Estimates, from a fitted model

For each compound: ML-estimated formation enthalpy [eV/atom]; ML-estimated Debye temperature Θ_D [K]; ML-estimated volume per atom [Å³]
intermetallic Nb3Hg: 0.01 219 18.22
Mg3MoO6: -2.67 587 10.62
Zr3Sr4O10: -3.59 533 14.41
Br3ClH6Li4O5: -1.33 257 13.63
Cl3Cu3H3O5Si: -1.33 314 12.98
Fe2As2O7 (Fd-3m): -1.51 466 11.81
C2MgO6Sr: -2.43 492 11.31
CoH10SeO9: -1.01 358 9.22
strontium dysprosium fluoride SrDyF5: -4.34 354 13.63
strontium cesium lead bromide SrCs4PbBr8: -1.88 115 41.9
gadolinium palladium oxide Gd2Pd2O5: -2.42 364 12.99
Ge4O19Rb10Si3: -2.37 294 17.67
MnS4SnTl2: -0.59 172 25.7
intermetallic MnFe2: -0.02 442 12.10
indium(III) chloride (InCl3) (R-3, #148): -1.40 169 26.5
Br2Cl3GdH2: -1.51 161 23.2